## Al2 Ca2 Ge2 O1 in P3m1, #156
ML-DFT-r2SCAN results
shear modulus: 50 GPa